Estimated by a model fitted to DFT

Formula; Functional; Remark; W_sep [J m⁻²]
orthorhombic InS(010) covered by trigonal SrZn₂P₂(0001); surrogate r²SCAN+rVV10; -; 0.73
cubic LaRh₂(111) covered by pyrite-type PdSb₂(111); surrogate r²SCAN+rVV10; -; 3.01
hexagonal AuSn(101̄1) covered by cubic ScSb(100); surrogate r²SCAN+rVV10; -; 1.19
tetragonal AgLaOS(102) covered by orthorhombic Sb₂Se₃(100); surrogate r²SCAN+rVV10; -; 0.59
Pm-3m ZrRu(100) on P4/nmm BaHCl(001); surrogate r²SCAN+rVV10; this method failed a lab check: work of separation; 0.95
Pm-3m Cu3Au(111) on P-3m1 Ta2C(0001); surrogate r²SCAN+rVV10; -; 4.22
rhombohedral Sb₂TeSe₂(0001) covered by cubic Laves phase YNi₂(100); surrogate r²SCAN+rVV10; this method failed a lab check: work of separation; 2.28
NaCl-type TmN(100) covered by tetragonal Mn₂Au(103); surrogate r²SCAN+rVV10; this method failed a lab check: work of separation; 2
rhombohedral MoS₂(0001) covered by monoclinic Co₂Al₉(101); surrogate r²SCAN+rVV10; this method failed a lab check: work of separation; 1.18
Fd-3m Si(111) on P3221 CaIr2P2(0001); surrogate r²SCAN+rVV10; -; 2.8
monazite-type LaVO₄(010) covered by tetragonal ZnF₂(100); surrogate r²SCAN+rVV10; -; 0.77
β-Co(111) covered by orthorhombic TiSi(001); surrogate r²SCAN+rVV10; -; 3.69
LaScO₃(010) (orthorhombic perovskite structure) with a K(110) overlayer; surrogate r²SCAN+rVV10; this method failed a lab check: a work of adhesion's change between two substrates; 0.82
cubic CdTe(110) covered by orthorhombic SrZnO₂(100); surrogate r²SCAN+rVV10; -; 0.49
tetragonal CuGaSe₂(101) covered by face-centered cubic Au(111); surrogate r²SCAN+rVV10; this method failed a lab check: work of separation; 1.04
cubic YH₂(110) covered by tetragonal Cr₅B₃(001); surrogate r²SCAN+rVV10; -; 2.39
Fm-3m Ac(111) on P42/mnm IrO2(110); surrogate r²SCAN+rVV10; -; 4.58
cubic ScAl₃(111) covered by trigonal Ti₆O(0001); surrogate r²SCAN+rVV10; -; 3.88
α-W(100) covered by hexagonal Nb₂GaC(0001); surrogate r²SCAN+rVV10; -; 5.31
P63/mmc TlInS2(10-12) on Cmcm AgCuS(010); surrogate r²SCAN+rVV10; -; 0.76
rhombohedral CuInO₂(011̄2) covered by cubic CoSi₂(111); surrogate r²SCAN+rVV10; this method failed a lab check: work of separation; 1.62
rhombohedral RbDyS₂(112̄0) covered by orthorhombic CaCl₂(100); surrogate r²SCAN+rVV10; -; 0.57
hexagonal Nb₂GaC(101̄0) covered by tetragonal MnGa(001); surrogate r²SCAN+rVV10; -; 2.77
rhombohedral CaPdF₆(011̄2) covered by perovskite Ti₃AlN(111); surrogate r²SCAN+rVV10; this method failed a lab check: work of separation; 6.32
trigonal Te(101̄0) covered by rhombohedral PdCoO₂(011̄2); surrogate r²SCAN+rVV10; this method failed a lab check: work of separation; 0.8
cubic ZnAl₂O₄(110) covered by trigonal Si₃N₄(101̄0); surrogate r²SCAN+rVV10; -; 3.39
tetragonal Ca₄As₂O(001) covered by tetragonal Ba₄Sb₂O(001); surrogate r²SCAN+rVV10; -; 0.5
P21/m ZrSe3(001) on Ibam SiS2(010); surrogate r²SCAN+rVV10; -; 0.21
orthorhombic Ba₂ZnSb₂(010) covered by orthorhombic K₂PtS₂(001); surrogate r²SCAN+rVV10; -; 0.34
Pm-3m VTc(111) on F-43m GaN(110); surrogate r²SCAN+rVV10; this method failed a lab check: work of separation; 3.12
hexagonal Hf(101̄0) covered by orthorhombic Y₃Ge₄(001); surrogate r²SCAN+rVV10; -; 2.79
Pmmn Cu3Sn(001) on I-42d MgSiAs2(110); surrogate r²SCAN+rVV10; this method failed a lab check: work of separation; 1.15